Surrogate-model predictions

[estimated r²SCAN+rVV10] I4/mcm Cr5B3(001) on Pnma NaMgF3(010) (remark: this method failed a lab check: work of separation): work of separation = 1.7 J/m²
[estimated r²SCAN+rVV10] film of B2 TiTc(100) on rosiaite-type PbSb2O6(11-20) (remark: this method failed a lab check: work of separation): work of separation = 3.6 J/m²